Values estimated by a neural network for possibly hypothetical materials

With ML-r2SCAN+rVV10, we obtain for In(101) deposited on TiSi-terminated Ti₅Si₃(10−11) (remark: this method failed a lab check) a reversible work per unit area to separate the interface into two free surfaces of 2.05 J/m2.